Approximate values from a learned model for materials that may not exist (not first-principles results):

Crystal  Space group  System  Functional  Remark  Result
monoclinic B5Br5Ag2Cl2NS  P21/c, No. 14  -  ML-r2SCAN+rVV10  -  average electron effective mass 1.77 m_0
triclinic KZr3MnCd2H4O14  P-1, No. 2  -  ML-HSE06  -  predicted band gap Eg 2.16 eV
TiO2 (100) (rutile type) covered by Pt3Sn (111)  -  -  ML-r2SCAN+rVV10  this method failed a lab check  work of separation W_sep 0.54 J m⁻²
monoclinic Mg4Al6Te7S6  Cc, No. 9  -  ML-HSE06 with spin-orbit coupling where it matters, averaged at 300 K, over all directions  -  average hole effective mass (HSE06) 1.64 m_0
orthorhombic BaGaAs  Pnma, No. 62  -  ML-r2SCAN+rVV10  -  K0 41.8 GPa
orthorhombic BNH2  Pmma, No. 51  (012)-oriented surface, from the bulk band edges  ML-r2SCAN  -  VBM depth below vacuum 5.71 eV
monoclinic NdY3O6  C2/c, No. 15  -  ML-G0W0 with spin-orbit coupling  4f levels left out  predicted band gap Eg 6.11 eV
monoclinic Mg2GaGeN  P21/m, No. 11  H_{i}, Δμ at the growth limit of lowest defect ΔHf  ML-r2SCAN with HSE06 band edges  further charges may be stable  defect formation energy with EF halfway between the VBM and CBM 1.19 eV
tetragonal ZrGaBr  I41/amd, No. 141  -  ML-r2SCAN  -  elastic shear modulus 28.1 GPa
hexagonal Ti2InN  P6/mmm, No. 191  -  ML-r2SCAN  -  electrical resistivity at 300 K 34.0 micro-ohm cm
Cs2TeSe4  C2/m  -  ML-r2SCAN+rVV10  -  hole effective mass 0.83 m_0
amorphous B63Sc37 oxynitride with 32% N  -  -  ML-r2SCAN+rVV10  a learned potential made the glass  formation energy relative to the pure elements -2.40 eV per atom